Estimates for ideal, clean interfaces

{"formula": "VTc (110) with a Cr2AlC (0001) overlayer", "xc": "estimated r2SCAN+rVV10", "interface separation energy [J/m²]": 5.98}
{"formula": "K(110) on Al2SiO5(001) (andalusite structure)", "xc": "estimated r2SCAN+rVV10", "remark": "this method failed a lab check: a work of adhesion's change between two substrates", "work of interfacial separation per unit area [J/m²]": 0.74}
{"formula": "ZrNi3 (10-11) with a fcc Co (100) overlayer", "xc": "estimated r2SCAN+rVV10", "interface separation energy [J/m²]": 4.04}
{"formula": "hexagonal Si3N4 (0001) with an Y4C5 (010) overlayer", "xc": "estimated r2SCAN+rVV10", "remark": "this method failed a lab check: work of separation", "interface separation energy [J/m²]": 3.95}
{"formula": "P63/mmc Hf(0001) on P-421c Pd4S(001)", "xc": "estimated r2SCAN+rVV10", "interface separation energy [J/m²]": 5}
{"formula": "ScAlN2 (110) [wurtzite (10-10)] with a Cu3Al (100) overlayer", "xc": "estimated r2SCAN+rVV10", "remark": "this method failed a lab check: work of separation", "interface separation energy [J/m²]": 2.01}
{"formula": "RuO2 (110) with a TiAl (110) overlayer", "xc": "estimated r2SCAN+rVV10", "interface separation energy [J/m²]": 5.09}
{"formula": "Pm-3m NbRh3(100) on I-42m Cu2ZnSiTe4(001)", "xc": "estimated r2SCAN+rVV10", "remark": "this method failed a lab check: work of separation", "interface separation energy [J/m²]": 2.24}
{"formula": "TlBr (110) with a Ti3B4 (001) overlayer", "xc": "estimated r2SCAN+rVV10", "remark": "this method failed a lab check: work of separation", "interface separation energy [J/m²]": 1.13}
{"formula": "AlAs (100) with a Cu3NbSe4 (100) overlayer", "xc": "estimated r2SCAN+rVV10", "interface separation energy [J/m²]": 1.2}
{"formula": "OsO2 (110) covered by Bi (0001)", "xc": "estimated r2SCAN+rVV10", "remark": "this method has passed no lab check, and failed one on pairs that react", "work of interfacial separation per unit area [J/m²]": 0.98}
{"formula": "P-3m1 Tm2O2S(0001) on I41/amd YVO4(100)", "xc": "estimated r2SCAN+rVV10", "interface separation energy [J/m²]": 0.94}
{"formula": "P6/mmm TaB2(0001) on Fm-3m YSe(100)", "xc": "estimated r2SCAN+rVV10", "interface separation energy [J/m²]": 2.57}
{"formula": "B-terminated ReB2 (0001) covered by Pb (111)", "xc": "estimated r2SCAN+rVV10", "remark": "this method has passed no lab check, and failed one on pairs that react", "work of interfacial separation per unit area [J/m²]": 1.01}
{"formula": "trigonal SiO2 (10-10) with an YbSi2 (10-11) overlayer", "xc": "estimated r2SCAN+rVV10", "remark": "this method failed a lab check: work of separation", "interface separation energy [J/m²]": 2.39}
{"formula": "Pt(001) on LiF(110) (rock salt structure)", "xc": "estimated r2SCAN+rVV10", "remark": "this method failed a lab check: a work of adhesion's change between two substrates", "work of interfacial separation per unit area [J/m²]": 0.6}